Machine-learning estimates, not calculations

Compound  Case  Method  Result
bixbyite In2O3  1NN complex of La substituting for In with interstitial F  estimated HSE06  Fermi-level-dependent binding energy at mid-gap 0.56 eV
hexagonal GaN  Ca_Ga substitutional defect directly beside interstitial N  ML-HSE06  binding energy with pair and constituents neutral 2.41 eV